| crystal | symmetry | functional | T_vis of a 10 nm film [%] |
|---|---|---|---|
| Sr6ScZn2Pt3Au9 | Pmm2, orthorhombic | ML-r²SCAN | 37.5 |
| Er2Pd3Ta5 | C2/c | ML-r²SCAN | 21.5 |
| SrYZn4 | F-43m, cubic | ML-r²SCAN | 37.3 |
| V4CoTc | Cmmm, orthorhombic | ML-r²SCAN | 11.4 |
| CaMg2Pd4Ge | R-3m, rhombohedral | ML-r²SCAN | 37.2 |
| SrCaCo2Ge4 | Amm2 | ML-r²SCAN | 36.0 |
| V10Zn7 | P-31m, trigonal | ML-r²SCAN | 18.2 |
| Sc4PdCu2Zn | R-3, rhombohedral | ML-r²SCAN | 47.2 |
| Al3Ti | P6_3/mmc, hexagonal | ML-r²SCAN | 18.7 |
| Sc2MgBi | P4/mmm, tetragonal | ML-r2SCAN+rVV10 | 22.4 |
| TaIrAl2 | P4/mmm, tetragonal | ML-r²SCAN | 23.4 |
| Ti3WFe2 | P4/mmm | ML-r²SCAN | 17.6 |
| CaTiRhP2 | I-4m2, tetragonal | ML-r²SCAN | 31.3 |
| La2AlTe | Pbcm, orthorhombic | ML-r2SCAN+rVV10 | 41.0 |
| ScB2 | Fddd, orthorhombic | ML-r²SCAN | 37.7 |
| Nb4CN | C2/m, monoclinic | ML-r²SCAN | 21.0 |